Estimates, from a fitted model

Columns: ML-estimated elastic constant C12 [GPa]; ML-estimated thermal conductivity κ [W/(m K)]; ML-estimated mean atomic volume [Å³]
Rh0.75Ag0.25: 167 82 14.4
Tb4Mg: 29.6 7.5 30
Nb0.93Zr0.07: 127 25.2 18.4
LiBrO2: 18.5 2.07 14.9
Sr11Lu6Cu2O22: 73 2.26 14.7
La3Si7: 50 23.6 21
Pb0.9Ca0.1Se: 16.9 1.05 29
Sc1.8Tm0.2O3 (Ia-3): 124 9.4 12.0
Ga0.15Ag0.85: 86 116 16.9
NiPbS3: 26.0 1.64 20
NiNb3: 116 11.0 16.3
Cs2La4S7: 26.3 1.01 31
KLiBeSO5: 34.2 1.99 12.0
Mg0.98Nb2Co0.02Pb3O9: 76 1.42 13.3
Hf0.2Ti0.8: 84 16.8 18.6
CsGaNiTe2Se: 13.3 0.72 31
Cu0.98Au0.02: 123 335 11.9
Nb2Cd1.99Zn0.01O7: 116 1.39 12.6
Ta0.8Br0.2: 105 10.9 19.1
Fe0.71Mn0.29: 103 16.7 12.0
Co0.39Fe0.61: 142 112 11.7
Ge0.2Sn0.8: 32.5 18.0 30
BiB2 (Fd-3m): 67 33.3 15.0
Sm1.99Ni0.01O3: 110 3.30 15.4